Surrogate-model predictions

compound; space group; case; method; result
monoclinic ZrO2; P21/c; pair made of Li on the Zr site and Cu at an interstitial site (Li_{Zr}–Cu_{i}); ML-estimated HSE06; binding energy (positive if they attract) (Li_Zr(-3) + Cu_i(+2) → Li_Zr–Cu_i(-1)) 2.55 eV
rhombohedral LaAlO3; R-3c; pair made of Ga on the O site and Sb on the La site (Ga_{O}–Sb_{La}); ML-predicted HSE06; binding energy (positive if they attract) (Ga_O(-2) + Sb_La(-2) → Ga_O–Sb_La(-4)) 0.79 eV
zinc blende Si0.5Ge0.5; -; pair made of F at an interstitial site and Mn at an interstitial site (F_{i}–Mn_{i}), long-range-ordered alloy; ML-predicted HSE06; binding energy (positive if they attract) (between neutral defects) 1.57 eV
diamond (C); -; pair made of substitutional Si and substitutional Sn (Si_{C}–Sn_{C}); ML-estimated HSE06; binding energy (positive if they attract) (Si_C(0) + Sn_C(0) + 2 h⁺ → Si_C–Sn_C(+2)) -1.79 eV
cubic Sc2O3; Ia-3; pair made of Ag on the Sc site and Ca on the Sc site (Ag_{Sc}–Ca_{Sc}); ML-predicted HSE06; binding energy (positive if they attract) (Ag_Sc(-2) + Ca_Sc(-1) → Ag_Sc–Ca_Sc(-3)) -0.38 eV
InGaZnO4; P2/m; Cd on Ga's site next to interstitial F, an ordered alloy; ML-HSE06; binding energy (positive if they attract) (Cd_Ga(0) + F_i(+1) → Cd_Ga–F_i(+1)) 0.56 eV
cassiterite (SnO2); -; pair made of As on the O site and vanadium at an interstitial site; ML-HSE06; binding energy (positive if they attract) (between neutral defects) 1.75 eV
low quartz (SiO2); -; pair made of Al on the Si site and Re on the Si site (Al_{Si}–Re_{Si}); surrogate HSE06; binding energy (positive if they attract) (Al_Si(0) + Re_Si(+2) → Al_Si–Re_Si(+2)) 1.94 eV